Machine-learning estimates, not calculations

surrogate r²SCAN+rVV10 gives Sr (001) in contact with B-terminated ReB2 (0001) (remark: this method has passed no lab check, and failed one on pairs that react) a work of separation of 2.2 J/m².

surrogate r²SCAN+rVV10 gives Pnma CoB(210) on Pm-3m VRh3(110) a work of separation of 4.65 J/m².

surrogate r²SCAN+rVV10 predicts that the cubic PtIn2 (111)/cubic BaF2 (111) interface (remark: this method failed a lab check: work of separation) has a work of separation of 0.69 J/m².

surrogate r²SCAN+rVV10 gives the cubic Ag (100)/orthorhombic SrRuO3 (010) interface a work of separation of 1.71 J/m².

surrogate r²SCAN+rVV10 gives the rhombohedral PrAlO3 (01-12)/orthorhombic Ba3GeO (010) interface a work of separation of 1.88 J/m².

surrogate r²SCAN+rVV10 predicts that the hexagonal Pt2B (0001)/hexagonal LaGa2 (0001) interface has a work of separation of 3.45 J/m².

surrogate r²SCAN+rVV10 gives the rhombohedral Ga3PO7 (11-20)/hexagonal BeO (11-20) interface a work of separation of 1.73 J/m².

surrogate r²SCAN+rVV10 predicts that Ni(111) on MoSi2(001) (molybdenum disilicide structure) (remark: this method has passed no lab check, and failed one on pairs that react) has a work of separation of 4.58 J/m².

surrogate r²SCAN+rVV10 predicts that the tetragonal SnO2 (110)/rhombohedral MgTiO3 (01-12) interface has a work of separation of 1.14 J/m².

surrogate r²SCAN+rVV10 gives the cubic Nb (110)/monoclinic Nb2O5 (100) interface (remark: this method failed a lab check: work of separation) a work of separation of 3.59 J/m².

surrogate r²SCAN+rVV10 gives the hexagonal TaSi2 (0001)/cubic LaPt2 (111) interface a work of separation of 3.28 J/m².

surrogate r²SCAN+rVV10 predicts that the orthorhombic RuB2 (100)/rhombohedral GaF3 (0001) interface (remark: this method failed a lab check: work of separation) has a work of separation of 1.79 J/m².

surrogate r²SCAN+rVV10 gives Be (0001) in contact with PtSi (210) (remark: this method has passed no lab check, and failed one on pairs that react) a work of separation of 2.15 J/m².

surrogate r²SCAN+rVV10 predicts that the cubic PtAl (100)/cubic Al (111) interface has a work of separation of 2.62 J/m².

surrogate r²SCAN+rVV10 predicts that the cubic NdCd (100)/hexagonal Zr (0001) interface has a work of separation of 2.72 J/m².

surrogate r²SCAN+rVV10 gives the tetragonal ZnSnAs2 (100)/tetragonal AlGaAs2 (100) [zincblende (110)] interface a work of separation of 1.12 J/m².

surrogate r²SCAN+rVV10 gives Li (110) in contact with NiGe (011) (remark: this method has passed no lab check, and failed one on pairs that react) a work of separation of 2.28 J/m².

surrogate r²SCAN+rVV10 gives the cubic Rh (100)/orthorhombic SrIn2O4 (001) interface (remark: this method failed a lab check: work of separation) a work of separation of 1.99 J/m².

surrogate r²SCAN+rVV10 predicts that the cubic Ni3Si (110)/cubic Sc2O3 (110) interface (remark: this method failed a lab check: work of separation) has a work of separation of 2.33 J/m².

surrogate r²SCAN+rVV10 predicts that I41/a CaMoO4(001) on Fm-3m Cs2SnCl6(100) has a work of separation of 0.23 J/m².

surrogate r²SCAN+rVV10 predicts that the trigonal La2O3 (0001)/rhombohedral RbHoS2 (0001) interface has a work of separation of 0.19 J/m².

surrogate r²SCAN+rVV10 gives the hexagonal Cd (0001)/orthorhombic YAlO3 (110) interface (remark: this method failed a lab check: work of separation) a work of separation of 0.68 J/m².

surrogate r²SCAN+rVV10 gives Os (0001) in contact with LaAlO3 (11−20) (remark: this method failed a lab check: a work of adhesion's change between two substrates) a work of separation of 1.54 J/m².

surrogate r²SCAN+rVV10 gives the cubic Co2FeAl (111)/cubic Rh (111) interface a work of separation of 4.74 J/m².

surrogate r²SCAN+rVV10 predicts that the tetragonal CdGeAs2 (100)/hexagonal LiO (0001) interface has a work of separation of 0.66 J/m².

surrogate r²SCAN+rVV10 predicts that Fm-3m ZrC(100) on Pm-3m TbMg(110) has a work of separation of 2.08 J/m².

surrogate r²SCAN+rVV10 predicts that the cubic HoTl (111)/cubic NbIr3 (111) interface has a work of separation of 3.58 J/m².

surrogate r²SCAN+rVV10 gives P-6m2 NbN(10-10) on P42/mnm MgSb2O6(100) (remark: this method failed a lab check: work of separation) a work of separation of 1.36 J/m².

surrogate r²SCAN+rVV10 predicts that P6/mmm LaCu2(0001) on Cmcm NaAlF4(010) (remark: this method failed a lab check: work of separation) has a work of separation of 0.38 J/m².

surrogate r²SCAN+rVV10 predicts that the rhombohedral CaCN2 (01-12)/monoclinic BaBiO3 (10-1) interface has a work of separation of 0.74 J/m².

surrogate r²SCAN+rVV10 predicts that the tetragonal CaZnF4 (101)/rhombohedral B6As (0001) interface has a work of separation of 2.04 J/m².

surrogate r²SCAN+rVV10 predicts that P4/nmm BaHCl(001) on F-43m ZnTe(100) has a work of separation of 0.44 J/m².